Surrogate-model predictions

Within ML-r2SCAN+rVV10, an α-V3S(100)/face-centered cubic Pd(110) junction is found to have a W_sep of 3.99 J m⁻². a tetragonal Nb5Si3(110)/tetragonal Sn(110) junction was studied in ML-r2SCAN+rVV10, where its W_sep equals 2.97 J m⁻². an orthorhombic GeSe(001)/rhombohedral Bi2Te3(0001) junction was studied in ML-r2SCAN+rVV10, where its W_sep equals 0.23 J m⁻². a cubic AlP(110)/hexagonal LiO(11-20) junction was studied in ML-r2SCAN+rVV10, where its W_sep equals 1.57 J m⁻². a tetragonal Ti5Si4(001)/cubic AuZn(100) junction was studied in ML-r2SCAN+rVV10, where its W_sep equals 3.01 J m⁻². a tetragonal Ba4As2O(101)/orthorhombic SrCaSi(100) junction was studied in ML-r2SCAN+rVV10, where its W_sep equals 1.08 J m⁻². an orthorhombic Sr2Ta2O7(010)/tetragonal K2HgO2(001) junction was studied in ML-r2SCAN+rVV10, where its W_sep equals 0.65 J m⁻². a hexagonal NbB2(10-11)/cubic SrTe(100) junction was studied in ML-r2SCAN+rVV10 (remark: this method failed a lab check: work of separation), where its W_sep equals 0.83 J m⁻². I-4 ZnIn2Te4(100) on F-43m GaSb(100) was studied in ML-r2SCAN+rVV10, where its W_sep equals 1.06 J m⁻². Pna21 ZnSiN2(100) on I41/a BaAu2O4(100) was studied in ML-r2SCAN+rVV10, where its W_sep equals 2.09 J m⁻². Within ML-r2SCAN+rVV10, a hexagonal YB2(11-20)/orthorhombic Ir3Si4(100) junction is found to have a W_sep of 3.71 J m⁻². Within ML-r2SCAN+rVV10, a cubic PbSe(100)/cubic LuNiSb(110) junction is found to have a W_sep of 1.17 J m⁻². a D03 LaMg3(111)/cubic SrTiO3(100) junction was studied in ML-r2SCAN+rVV10 (remark: this method failed a lab check: work of separation), where its W_sep equals 2.29 J m⁻². a L12 Ni3Si(111)/rhombohedral CaCO3(0001) junction was studied in ML-r2SCAN+rVV10 (remark: this method failed a lab check: work of separation), where its W_sep equals 0.81 J m⁻². I4/mmm Ca4Bi2O(001) on P41212 SiO2(001) was studied in ML-r2SCAN+rVV10, where its W_sep equals 2.01 J m⁻². Within ML-r2SCAN+rVV10, a hexagonal Pt2Si3(0001)/orthorhombic CaSO4(001) junction (remark: this method failed a lab check: work of separation) is found to have a W_sep of 0.53 J m⁻².